Properties predicted by machine learning for known or invented materials

BiF2FeO4Pb2 (#15), at T = 300 K by ML-DFT (r2SCAN) → phonon thermal conductivity of the isotopically pure crystal 1.5 W/(m·K)
BrH2O2Yb (#11), at T = 300 K by ML-r2SCAN+rVV10 → phonon thermal conductivity of the isotopically pure crystal 4 W/(m·K)